Q: What does ML-r2SCAN+rVV10 with HSE06 band edges give for an O-on-H antisite defect in monoclinic C10H10N4O2 (space group No. 15) (growth conditions giving the lowest defect formation energy) (remark: further charges may be stable)?
A: The charge-state 0 formation energy (EF at the VB maximum) is 1.58 eV.

Q: What does ML-r2SCAN with HSE06 band edges give for Zr at the La position in orthorhombic La2O9Se3 (space group No. 62) (growth conditions giving the lowest defect formation energy) (remark: further charges may be stable)?
A: The charge-state 0 formation energy (EF at the VB maximum) is 2.69 eV.

Q: What does ML-r2SCAN with HSE06 band edges give for a Sr-on-Mg antisite defect in monoclinic Mg5O6Sr (space group No. 12) (growth conditions giving the lowest defect formation energy) (remark: further charges may be stable)?
A: The charge-state 0 formation energy (EF at the VB maximum) is 0.87 eV.

Q: What does ML-r2SCAN with HSE06 band edges give for N at the Te position in cubic SrTe4Y2 (space group No. 227) (growth conditions giving the lowest defect formation energy) (remark: further charges may be stable)?
A: The charge-state 0 formation energy (EF at the VB maximum) is 2.44 eV.

Q: What does ML-r2SCAN with HSE06 band edges give for P on Zn's site in Ca2ZnP2 (space group P3m1) (in the growth that favours it most) (remark: further charges may be stable)?
A: The charge-state 0 formation energy (EF at the VB maximum) is 2.00 eV.

Q: What does ML-r2SCAN with HSE06 band edges give for an As interstitial in cubic AsLa (space group No. 225) (growth conditions giving the lowest defect formation energy) (remark: further charges may be stable)?
A: The charge-state 0 formation energy (EF at the VB maximum) is 2.19 eV.

Q: What does ML-r2SCAN with HSE06 band edges give for La at the Sr position in tetragonal O3SnSr (space group No. 140) (growth conditions giving the lowest defect formation energy) (remark: further charges may be stable)?
A: The charge-state 0 formation energy (EF at the VB maximum) is 0.40 eV.

Task: estimate the ML-r2SCAN+rVV10 with HSE06 band edges result for Fe on Ga's site in Ga4Sb3As (space group I-42m) (in the growth that favours it most) (remark: further charges may be stable).
Answer: charge-state 0 formation energy (EF at the VB maximum) 1.36 eV